Machine-learning estimates, not calculations

Compound & System & Theory & Remark & Transition level below conduction band (0/-1) [eV] \\
\hline
ferroelectric orthorhombic hafnia & F–C defect pair (F_{i}–C_{O}) & surrogate DFT-HSE06 & shallow levels aren't counted & 2.74 \\